# Neural-network predictions (not simulated directly)

* SiO2-Sc2O3-MgO glass (molar ratio 61.3:15.6:23.1): ML-DFT-r2SCAN (remark: a learned potential made the glass) estimated bandgap energy with band tails included 4.31 eV